At the ML-r²SCAN+rVV10 with HSE06 band edges level, Cu(111) on a Sc2O3(110) substrate shows a Schottky barrier Φn of 2.40 eV.

At the ML-r²SCAN+rVV10 with HSE06 band edges level, Re(0001) on a Si2N2O(110) substrate shows a Schottky barrier Φn of 4.09 eV.